Properties predicted by machine learning for real and hypothetical materials (not calculations).

We ran ML-r²SCAN on InCoPt2O8 (P4/n) and found that its modulus of elasticity in shear is 69 GPa. When LaTh8Bi7Te10 (P-4m2) is calculated with ML-r²SCAN, the modulus of elasticity in shear is 31.7 GPa. When Mn6Sb2S9 (P-31m) is calculated with ML-r²SCAN+rVV10, the modulus of elasticity in shear is 35.1 GPa. When Ba4CdTe5 (R-3m) is calculated with ML-r²SCAN+rVV10, the modulus of elasticity in shear is 15.7 GPa. When C8H8Ag2N8 (P2_1/c) is calculated with ML-r²SCAN+rVV10, the modulus of elasticity in shear is 9.8 GPa. When YCo8Ga4 (R3m) is calculated with ML-r²SCAN, the modulus of elasticity in shear is 57 GPa. When La4InN3 (P6_3/mmc) is calculated with ML-r²SCAN+rVV10, the modulus of elasticity in shear is 42.5 GPa. We ran ML-r²SCAN on Ag2Sn5Bi10Se9 (I4) and found that its modulus of elasticity in shear is 15.8 GPa. When Na3Ra2TaO6 (Fddd) is calculated with ML-r²SCAN, the modulus of elasticity in shear is 37.3 GPa. When Y2Pt3AgSi4 (P-4m2) is calculated with ML-r²SCAN, the modulus of elasticity in shear is 55 GPa. We ran ML-r²SCAN on HfTaNb2S2 (P4mm) and found that its modulus of elasticity in shear is 53 GPa. We ran ML-r²SCAN+rVV10 on RuN3F2 (C2/m) and found that its modulus of elasticity in shear is 10.7 GPa.